ML-DFT-r2SCAN gives Y6Zn2Ag (space group Amm2, #38) an interband ε2 at 5 eV of 4.95.

ML-DFT-r2SCAN predicts that SrZnIn4 (space group Cmcm) has an interband ε2 at 5 eV of 2.92.

ML-DFT-r2SCAN gives Nb4GaN (space group P4/mcc, #124) an interband ε2 at 5 eV of 10.5.

ML-DFT-r2SCAN predicts that Sr8Zn6Cd5Cu3 (space group P-62m, #189) has an interband ε2 at 5 eV of 3.00.

ML-DFT-r2SCAN predicts that Ca2AlGe (space group P21/m, #11) has an interband ε2 at 5 eV of 6.22.

ML-DFT-r2SCAN gives La2Au4Ga3Ge (space group P-4m2, #115) an interband ε2 at 5 eV of 7.84.

ML-DFT-r2SCAN predicts that Pd2Ag5Ge4 (space group P2/m, #10) has an interband ε2 at 5 eV of 5.98.

ML-DFT-r2SCAN predicts that Zr2AlZn3Si2Pd2 (space group Amm2, #38) has an interband ε2 at 5 eV of 10.3.

ML-DFT-r2SCAN gives ScRu (space group Cmcm, #63) an interband ε2 at 5 eV of 10.2.

ML-DFT-r2SCAN predicts that MnNb2Ni (space group P4/mmm, #123) has an interband ε2 at 5 eV of 13.0.

ML-DFT-r2SCAN predicts that Ba2Ni6BiSb (space group R-3m, #166) has an interband ε2 at 5 eV of 6.29.

ML-DFT-r2SCAN gives Hf4GeP (space group P4/mcc, #124) an interband ε2 at 5 eV of 9.7.

ML-DFT-r2SCAN predicts that HfTi3Ge2C2 (space group P3m1, #156) has an interband ε2 at 5 eV of 11.9.

ML-DFT-r2SCAN gives MoCr4Ir (space group F-43m) an interband ε2 at 5 eV of 12.5.

ML-DFT-r2SCAN predicts that Ti3RhFe2Al3 (space group P-62m, #189) has an interband ε2 at 5 eV of 9.0.

ML-DFT-r2SCAN predicts that SrNiSi (space group C2/m, #12) has an interband ε2 at 5 eV of 5.22.

ML-DFT-r2SCAN predicts that BaSnAl2 (space group R-3m, #166) has an interband ε2 at 5 eV of 5.39.

ML-DFT-r2SCAN predicts that Ca2ScZn7Ir3 (space group P-4m2, #115) has an interband ε2 at 5 eV of 5.94.

ML-DFT-r2SCAN gives Mg3Co2RuAl3 (space group P-62m) an interband ε2 at 5 eV of 6.91.

ML-DFT-r2SCAN predicts that Sr2Sn5Si4 (space group Fmmm, #69) has an interband ε2 at 5 eV of 5.87.

ML-DFT-r2SCAN predicts that Y2TiPd2 (space group C2/m, #12) has an interband ε2 at 5 eV of 7.45.

ML-DFT-r2SCAN predicts that Mg3NbNi4 (space group C2, #5) has an interband ε2 at 5 eV of 6.23.

ML-r2SCAN+rVV10 gives Sc4AuOSe2 (space group P2/m, #10) an interband ε2 at 5 eV of 7.03.

ML-DFT-r2SCAN gives Y2Pt4MgSn3 (space group P-4m2) an interband ε2 at 5 eV of 7.37.